Hf3 In1 La2 Pd4 in P-4m2 / ML-r2SCAN / interband imaginary permittivity ε″ at 0.75 eV: 45.9
P1 W2 Zn2 in P4/mbm / ML-r2SCAN / rms electron group velocity at E_F: 4.59 ×10⁵ m/s
In2 Sc5 Si2 in Cmce / ML-r2SCAN / ħω_p,min: 1.75 eV
Cu3 Mo1 Ni8 O2 Rh2 Zn4 in P-4m2 / ML-r2SCAN / interband imaginary permittivity ε″ at 0.5 eV: 70